Surrogate-model predictions for possibly hypothetical materials.

According to ML-DFT-r2SCAN, TiPt4Al3 (P4/mmm, no. 123) has an average sound velocity of 2.6 km s⁻¹. At the ML-r2SCAN+rVV10 level, ZrCl3 (C2/m, no. 12) shows an average sound velocity of 2.0 km s⁻¹. According to ML-DFT-r2SCAN, LaPr2SiP3Pd5 (P21/c, no. 14) has an average sound velocity of 2.8 km s⁻¹. According to ML-DFT-r2SCAN, ScMoSi4 (P6/mmm, no. 191) has an average sound velocity of 5.2 km s⁻¹. At the ML-DFT-r2SCAN level, Sr2Au4GaAl3 (P-4m2, no. 115) shows an average sound velocity of 2.0 km s⁻¹. At the ML-DFT-r2SCAN level, CaFeCo8Si4 (I4/mcm, no. 140) shows an average sound velocity of 3.8 km s⁻¹. At the ML-DFT-r2SCAN level, CsGe2OS2 (P4/mmm, no. 123) shows an average sound velocity of 2.5 km s⁻¹. According to ML-DFT-r2SCAN, La2Ag2Zn3 (C2/m, no. 12) has an average sound velocity of 1.9 km s⁻¹. According to ML-r2SCAN+rVV10, Bi4Te3S3 (Cm) has an average sound velocity of 1.8 km s⁻¹. At the ML-DFT-r2SCAN level, Mg4Al5Sn2 (P2/m, no. 10) shows an average sound velocity of 2.7 km s⁻¹. According to ML-DFT-r2SCAN, LaAlTlCN3O (P21/c, no. 14) has an average sound velocity of 2.3 km s⁻¹. According to ML-DFT-r2SCAN, Al6Co6Si4NiB (Cc, no. 9) has an average sound velocity of 4.9 km s⁻¹.